{"compound": "fcc platinum", "system": "As in dilute solid solution", "method": "ML-DFT-r2SCAN", "heat of solution from its element [eV]": 0.24}
{"compound": "CsSi2BO6(100) surface", "space_group": "P21/c, monoclinic", "system": "from the bulk band edges", "method": "ML-DFT-r2SCAN", "ionization energy [eV]": 6.58}